Estimated by a model fitted to DFT

[ML-predicted r2SCAN+rVV10] Pm-3m ScRh3(100) on I41/amd YSi2(001): ideal work of separation = 6.27 J/m²
[ML-predicted r2SCAN+rVV10] Ta2GaC(0001) with a HfB2(10-11) overlayer: ideal work of separation = 4.74 J/m²
[ML-predicted r2SCAN+rVV10] Zr(0001) on CaSnO3(001) (orthorhombic perovskite structure) (remark: this method failed a lab check: a work of adhesion's change between two substrates): ideal work of separation = 4.68 J/m²
[ML-predicted r2SCAN+rVV10] Pm-3m VTc(100) on Fm-3m KF(100) (remark: this method failed a lab check: work of separation): ideal work of separation = 0.48 J/m²
[ML-predicted r2SCAN+rVV10] Ccce AuSn4(110) on Fm-3m Ac(111): ideal work of separation = 1.99 J/m²
[ML-predicted r2SCAN+rVV10] Rh(111) with a Re(10-11) overlayer: ideal work of separation = 5.65 J/m²
[ML-predicted r2SCAN+rVV10] Ca2SiO4(010) with an Al(111) overlayer (remark: this method failed a lab check: work of separation): ideal work of separation = 1.03 J/m²
[ML-predicted r2SCAN+rVV10] ScAlN2(100) [wurtzite (11-20)] with a HfH2(101) overlayer (remark: this method failed a lab check: work of separation): ideal work of separation = 2 J/m²
[ML-predicted r2SCAN+rVV10] P6/mmm HfB2(10-11) on Pnma PtSi(100): ideal work of separation = 3.21 J/m²
[ML-predicted r2SCAN+rVV10] I4/mcm Nb5Ge3(110) on Fddd TiGe2(111): ideal work of separation = 3.53 J/m²
[ML-predicted r2SCAN+rVV10] ErMg(100) with a TiIr3(100) overlayer: ideal work of separation = 4.7 J/m²
[ML-predicted r2SCAN+rVV10] LaZn5(10-10) with a NbIr3(100) overlayer: ideal work of separation = 4.4 J/m²
[ML-predicted r2SCAN+rVV10] BAs(100) with an YB6(111) overlayer (remark: this method failed a lab check: work of separation): ideal work of separation = 1.75 J/m²
[ML-predicted r2SCAN+rVV10] RuGe(100) with a Cu(100) overlayer (remark: this method failed a lab check: work of separation): ideal work of separation = 3.13 J/m²
[ML-predicted r2SCAN+rVV10] InF3(0001) with an In(101) overlayer (remark: this method failed a lab check: work of separation): ideal work of separation = 0.62 J/m²
[ML-predicted r2SCAN+rVV10] P-3m1 Mg3Sb2(0001) on P-3m1 MgI2(01-11): ideal work of separation = 0.44 J/m²
[ML-predicted r2SCAN+rVV10] BiCuS2(001) with an AgTcO4(101) overlayer: ideal work of separation = 0.55 J/m²
[ML-predicted r2SCAN+rVV10] Ru7B3(10-10) with a HoMg(100) overlayer: ideal work of separation = 4.35 J/m²
[ML-predicted r2SCAN+rVV10] Zn(0001) with a Pb(110) overlayer: ideal work of separation = 0.94 J/m²
[ML-predicted r2SCAN+rVV10] K3OI(100) with a RbLaO2(10-14) overlayer: ideal work of separation = 0.83 J/m²
[ML-predicted r2SCAN+rVV10] LaSb(100) with a hexagonal La(0001) overlayer: ideal work of separation = 1.47 J/m²
[ML-predicted r2SCAN+rVV10] Fm-3m HfB12(110) on Fm-3m PtIn2(110): ideal work of separation = 2.48 J/m²
[ML-predicted r2SCAN+rVV10] CsICl2(01-12) with a Bi2Ir2O7(111) overlayer (remark: this method failed a lab check: work of separation): ideal work of separation = 0.98 J/m²
[ML-predicted r2SCAN+rVV10] BeTe(110) with a Co2MnSi(110) overlayer (remark: this method failed a lab check: work of separation): ideal work of separation = 1.69 J/m²
[ML-predicted r2SCAN+rVV10] Na(100) with a NbGa3(001) overlayer: ideal work of separation = 1.07 J/m²
[ML-predicted r2SCAN+rVV10] Fm-3m Co2MnGa(100) on P42/mnm MgF2(100) (remark: this method failed a lab check: work of separation): ideal work of separation = 0.62 J/m²
[ML-predicted r2SCAN+rVV10] Mo(110) with an YZn(100) overlayer: ideal work of separation = 3.74 J/m²
[ML-predicted r2SCAN+rVV10] Na(110) with a Cr(100) overlayer: ideal work of separation = 1.04 J/m²
[ML-predicted r2SCAN+rVV10] Na3OCl(110) with a RbHgF3(110) overlayer: ideal work of separation = 1.33 J/m²
[ML-predicted r2SCAN+rVV10] LiF(100) with an ErMg(100) overlayer (remark: this method failed a lab check: work of separation): ideal work of separation = 0.53 J/m²
[ML-predicted r2SCAN+rVV10] KMgF3(100) with an Y3Ge5(011) overlayer (remark: this method failed a lab check: work of separation): ideal work of separation = 0.92 J/m²
[ML-predicted r2SCAN+rVV10] CuAl2(101) with a ZrGe(001) overlayer: ideal work of separation = 2.14 J/m²